AgLuO₂ in R-3m, Ag/Lu site exchange, charge: 0; ML-r²SCAN; formation energy of a pair of neighbouring anti-site defects: 4.60 eV
CoGa₃ in P4₂/mnm, Co/Ga site exchange, charge: 0; ML-r²SCAN; formation energy of a pair of neighbouring anti-site defects: 2.01 eV
Ag2Au3In in Cmmm, Au and Ag on each other's sites, charge: 0; ML-r²SCAN; formation energy of a pair of neighbouring anti-site defects: 0.06 eV
Ag₂₄Au₅ in I-43m, Ag/Au site exchange, charge: 0; ML-r²SCAN; formation energy of a pair of neighbouring anti-site defects: -0.01 eV
B₄₄C₃ in P1, B/C site exchange, charge: 0; ML-r²SCAN; formation energy of a pair of neighbouring anti-site defects: 0.04 eV
LiSc₃Hg₂ in Cmmm, Hg/Li site exchange, charge: 0; ML-r²SCAN; formation energy of a pair of neighbouring anti-site defects: 0.01 eV
Ba₂Ca₂As₂O in P6₃/mmc, As/Ca site exchange, charge: 0; ML-r²SCAN; formation energy of a pair of neighbouring anti-site defects: 6.12 eV
magnesium selenide in P6₃/mmc, Mg/Se site exchange, charge: 0; ML-r²SCAN; formation energy of a pair of neighbouring anti-site defects: 8.67 eV
Ru5Ga3 in Pbam, Ru and Ga on each other's sites, charge: 0; ML-r²SCAN; formation energy of a pair of neighbouring anti-site defects: 0.30 eV
Nd2Pt8Si in Amm2, Pt and Nd on each other's sites, charge: 0; ML-r²SCAN; formation energy of a pair of neighbouring anti-site defects: 3.88 eV
CrNi9Al2 in P4/mmm, Al and Ni on each other's sites, charge: 0; ML-r²SCAN; formation energy of a pair of neighbouring anti-site defects: 0.37 eV
zinc thioaluminate in P1, S/Zn site exchange, charge: 0; ML-r²SCAN; formation energy of a pair of neighbouring anti-site defects: 4.86 eV